Estimates, from a fitted model

# ML-estimated Debye θ [K]; ML-estimated thermal conductivity [W m⁻¹ K⁻¹]; ML-estimated average volume per atom [Å³]
Nb3.08V9.92 | 330 16.1 14.87
Cu₂Os₂N₇ | 410 13.7 10.32
LaAgO₂ [P4/nmm, no. 129] | 250 4.51 19.14
NdSiPd | 250 6.6 20.5
Fe₀.₃₄Co₀.₆₆Sb₂O₄ | 260 2.08 15.12
RhH10Zr2S2Cl2O3 | 260 1.67 13.40
Os₂CuH₆ | 360 13.4 7.53
P4Sb2Sr5 | 260 1.28 29.4
Zr₂Pt | 200 9.3 20.0
LaIrPt₄Ge₂ | 220 8.3 17.41
In0.16Al1.84HgSe4 | 210 1.03 25.4
CePtAs | 230 2.13 21.6
Fe₀.₂₈Mg₀.₇₂Sb₂O₄ [P4₂/mbc, no. 135] | 300 2.52 15.21
SrZr₆Hg₂ | 240 11.2 24.0
Os₀.₄₃Ru₀.₅₇ | 510 99 13.74
KBSi₉Cs₃F₅ | 270 1.45 23.5
BaCrP | 260 3.17 23.7
Ho₂Fe₁₂As₇ [P6₃/m, no. 176] | 330 3.22 14.05
Mo₅P₀.₇Si₂.₃ | 440 13.3 14.07
Nd(As₃Ru)₄ | 350 3.22 18.06
Mn₂.₁₅Ir₄.₉₆Ga₀.₀₄B₂ | 290 10.9 12.33
MnFeBi₃ | 130 4.18 24.2
La₂Te | 190 6.8 33.0
MgBi | 160 16.2 29.1